Predictions of a model fitted to DFT for real and hypothetical materials

langasite-type La3Zn3SbSi2O14 by ML-HSE06 => high-frequency dielectric constant ε∞ 3.4
tetragonal RuCr2P2 in P4/mbm, neutral Cr vacancy, Cr-rich conditions by ML-r²SCAN => formation energy E_f 0.7 eV